ML-DFT-HSE06 predicts that a $\mathrm{V_{Ga}}$ center in AgGaTe$_{3}$Zn (Cm, #8) (remark: further charges may be stable) has a (0/+) donor level above the valence band of 0.0 eV.